Estimates, from a fitted model

Columns: ML-estimated melting point [K]; ML-estimated highest phonon frequency [cm⁻¹]; ML-estimated ΔH_f [eV/atom]
SmFe3O4 is 1728, 546, -2.07
Ga6Te10Mg is 1061, 291, -0.57
Nd2Zr3Te9 is 1581, 207, -1.26
Tb26Sn9P8 is 2028, 295, -1.13
PmHf is 1710, 119, -0.06
K5Mg3MoCl15 is 794, 364, -2.01
Sr3Si5 is 1460, 430, -0.44
Eu3Cr2O9 is 1726, 747, -2.87
Pd3Ru is 1680, 217, 0.07
SCl4 is 254, 533, -0.30
K2Gd2Rh3Se2S5 is 1366, 337, -1.32
F-43m O4AgCd is 929, 807, -0.40
SrICl is 975, 187, -2.44
RbSrAsS3 is 994, 389, -1.32
P-62m Y6Al2Fe is 1264, 236, -0.27
CaMg3Br8 is 926, 298, -1.95
LiY is 959, 266, 0.02
Pca21 SOF2 is 159, 1200, -1.56
SbF5 is 374, 745, -2.26
NbFe3Si5 is 1752, 483, -0.44
K9Ce2Cl15 is 923, 245, -2.40
K2LaF5 is 1211, 384, -3.74
KYbAsI3F10 is 611, 674, -2.31
DyFe2P2 is 1833, 408, -0.97